Formula, Functional, Interlayer distance at the interface [Å]
Al₃Sc (111) on a scheelite-structured SrMoO₄ (112) substrate, ML-r²SCAN+rVV10, 1.25
Pb (001) on a Hf-ended orthorhombic perovskite-structured SrHfO₃ (101) substrate, ML-r²SCAN+rVV10, 2.59
Ir (111) on a CuAl2-structured Ta₂Si (101) substrate, ML-r²SCAN+rVV10, 1.91
In (101) on a fluorite-structured CoSi₂ (111) substrate, ML-r²SCAN+rVV10, 2.22
Pd (001) on a TaN (10−10) (tungsten carbide type) substrate, ML-r²SCAN+rVV10, 1.92
Zn (0001) on a HfO₂ (100) (polar orthorhombic hafnia type) substrate, ML-r²SCAN+rVV10, 2.41
Ta(110) on TaN(11−20) (ε-TaN structure), ML-r²SCAN+rVV10, 1.69
Cr (110) on a rock salt-structured HfC (110) substrate, ML-r²SCAN+rVV10, 1.64
Pd(001) on ZrSi(210) (FeB structure), ML-r²SCAN+rVV10, 1.43
TiAl (101) on a fluorite-structured PbF₂ (111) substrate, ML-r²SCAN+rVV10, 1.52
Cu (001) on a spinel-structured MgAl₂O₄ (001) substrate, ML-r²SCAN+rVV10, 2.33
TiAl (101) on an In₂O₃ (11−20) (corundum type) substrate, ML-r²SCAN+rVV10, 0.97
Au (001) on a TiAl-ended antiperovskite-structured Ti₃AlN (111) substrate, ML-r²SCAN+rVV10, 2.01
CoAl(110) on Ca-ended CaZrO3(010) (orthorhombic perovskite structure), ML-r²SCAN+rVV10, 2.34
Bi(0001) on Na2O(111) (antifluorite structure), ML-r²SCAN+rVV10, 2.98
Sn (100) on a Mo-ended tungsten carbide-structured MoC (0001) substrate, ML-r²SCAN+rVV10, 2.35